Estimated by a model fitted to DFT

With ML-predicted HSE06, we obtain for the carbon–manganese complex (C_i–Mn_i) in anatase titanium(IV) oxide (I41/amd, no. 141) an association energy (positive if bound) for C_i^{+4} + Mn_i^{+3} -> (C_i-Mn_i)^{+7} of -0.89 eV.
With surrogate HSE06, we obtain for the carbon–zinc complex (C_O–Zn_i) in zincite (zinc monoxide) an association energy (positive if bound) for neutral pair from neutral constituents of 2.67 eV.
Calculations on Ta on Si's site next to interstitial H in beta-Si3N4 (P63/m) with ML-predicted HSE06 yield an association energy (positive if bound) for Ta_Si^{+1} + H_i^{-1} -> (Ta_Si-H_i)^{0} of 1.92 eV.
Calculations on the tungsten–carbon complex (W_Hf–C_i) in monoclinic hafnium dioxide (P21/c, no. 14) with ML-predicted HSE06 yield an association energy (positive if bound) for W_Hf^{0} + C_i^{-1} -> (W_Hf-C_i)^{-1} of 1.44 eV.
With ML-HSE06, we obtain for the boron–nitrogen complex (BZr–NO) in monoclinic zirconium oxide (P21/c, no. 14) an association energy (positive if bound) for B_Zr^{+1} + N_O^{+5} -> (B_Zr-N_O)^{+6} of 3.64 eV.
Calculations on the carbon–cobalt complex (C_P–Co_i) in zinc-blende indium monophosphide with estimated HSE06 yield an association energy (positive if bound) for neutral pair from neutral constituents of 1.92 eV.
Calculations on Ti on C's site next to interstitial N in 4H-SiC (P63mc) with ML-estimated HSE06 yield an association energy (positive if bound) for Ti_C^{0} + N_i^{-1} -> (Ti_C-N_i)^{-1} of 0.81 eV.
With ML-predicted HSE06, we obtain for the potassium–nitrogen complex (KHf–NO) in HfZrO4 (hafnium zirconate) (Pc, no. 7) (an ordered alloy) an association energy (positive if bound) for K_Hf^{-1} + N_O^{+3} -> (K_Hf-N_O)^{+2} of 3.07 eV.
With estimated HSE06, we obtain for the potassium–tin complex (KAl–SnAl) in alpha-aluminium oxide (R-3c, no. 167) an association energy (positive if bound) for K_Al^{-2} + Sn_Al^{-1} -> (K_Al-Sn_Al)^{-3} of -0.32 eV.
With surrogate HSE06, we obtain for the carbon–chlorine complex (C_Ti–Cl_i) in tetragonal strontium titanium oxide an association energy (positive if bound) for neutral pair from neutral constituents of 0.87 eV.
With ML-HSE06, we obtain for the magnesium–silicon complex (Mg_Si–Si_i) in diamond cubic elemental silicon (Fd-3m, no. 227) an association energy (positive if bound) for Mg_Si^{-2} + Si_i^{+2} -> (Mg_Si-Si_i)^{0} of 3.37 eV.
Calculations on the oxygen–carbon complex (O_C–C_i) in cubic diamond (carbon) with estimated HSE06 yield an association energy (positive if bound) for O_C^{-1} + C_i^{-1} -> (O_C-C_i)^{-2} of 4.83 eV.
With ML-predicted HSE06, we obtain for the beryllium–iron complex (Be_i–Fe_i) in hexagonal gallium mononitride an association energy (positive if bound) for EF at midgap of -0.68 eV.
With ML-estimated HSE06, we obtain for the fluorine–nitrogen complex (F_i–N_i) in alpha-quartz silicon(IV) oxide an association energy (positive if bound) for neutral pair from neutral constituents of 3.17 eV.
Calculations on the gallium–nitrogen complex (Ga_N–N_i) in wurtzite aluminium nitride with ML-estimated HSE06 yield an association energy (positive if bound) for neutral pair from neutral constituents of 2.37 eV.
With ML-HSE06, we obtain for the sulfur–chromium complex (S_O–Cr_i) in bixbyite indium sesquioxide an association energy (positive if bound) for EF at the CBM of 0.28 eV.